Machine-learning estimates, not calculations

With ML-predicted r²SCAN+rVV10, we obtain for the C2/m Nb6C5(11-1)/R-3m LiPb(10-11) interface a work per unit area to separate the interface into two free surfaces of 2.16 J/m2.
Calculations on the Fm-3m Rb2Te(110)/Pnma LaYO3(100) interface with ML-predicted r²SCAN+rVV10 yield a work per unit area to separate the interface into two free surfaces of 0.84 J/m2.
With ML-predicted r²SCAN+rVV10, we obtain for the Pa-3 PdSb2(100)/Fm-3m Co2MnSn(100) interface a work per unit area to separate the interface into two free surfaces of 2.73 J/m2.
With ML-predicted r²SCAN+rVV10, we obtain for the Pm-3m LuPd(110)/Fd-3m ZnGa2O4(110) interface (remark: this method failed a lab check: work of separation) a work per unit area to separate the interface into two free surfaces of 3.03 J/m2.
Calculations on the Fm-3m Pd(111)/Fm-3m K2SnCl6(100) interface with ML-predicted r²SCAN+rVV10 (remark: this method failed a lab check: work of separation) yield a work per unit area to separate the interface into two free surfaces of 0.4 J/m2.
Calculations on the Fm-3m Rh(111)/I-42d SiO2(110) interface with ML-predicted r²SCAN+rVV10 (remark: this method failed a lab check: work of separation) yield a work per unit area to separate the interface into two free surfaces of 1.63 J/m2.
Calculations on the Cmcm Fe3Al2Si4(010)/Fm-3m DyH2(110) interface with ML-predicted r²SCAN+rVV10 yield a work per unit area to separate the interface into two free surfaces of 2.33 J/m2.
With ML-predicted r²SCAN+rVV10, we obtain for the Cc Cu2GeS3(010)/Cmcm Ta3N5(001) interface a work per unit area to separate the interface into two free surfaces of 1.55 J/m2.
With ML-predicted r²SCAN+rVV10, we obtain for P42/nmc ZrO2(100) on Fm-3m SrF2(110) a work per unit area to separate the interface into two free surfaces of 1.07 J/m2.
Calculations on the rutile-structured SiO2(110)/Sr(001) interface with ML-predicted r²SCAN+rVV10 (remark: this method failed a lab check: a work of adhesion's change between two substrates) yield a reversible work per unit area to separate the interface into two free surfaces of 1.33 J/m2.
With ML-predicted r²SCAN+rVV10, we obtain for the ZrSi2(001)/Li(110) interface (remark: this method has passed no lab check, and failed one on pairs that react) a reversible work per unit area to separate the interface into two free surfaces of 1.9 J/m2.
With ML-predicted r²SCAN+rVV10, we obtain for the P6222 NbGe2(10-10)/C2/m Pt3Si(10-1) interface a work per unit area to separate the interface into two free surfaces of 3.28 J/m2.
Calculations on I4/mcm Zr2Si(211) on Pm-3m RuAl(110) with ML-predicted r²SCAN+rVV10 yield a work per unit area to separate the interface into two free surfaces of 4.09 J/m2.
Calculations on the R-3 CaSnO3(10-14)/P63/mmc LaSeF(10-12) interface with ML-predicted r²SCAN+rVV10 yield a work per unit area to separate the interface into two free surfaces of 1.45 J/m2.
With ML-predicted r²SCAN+rVV10, we obtain for the C2/m Gd3BiO3(100)/Pa-3 RuS2(100) interface a work per unit area to separate the interface into two free surfaces of 1.45 J/m2.
Calculations on the SnO2(110)/RuAl(110) interface with ML-predicted r²SCAN+rVV10 (remark: this method failed a lab check: a work of adhesion's change between two substrates) yield a reversible work per unit area to separate the interface into two free surfaces of 2.32 J/m2.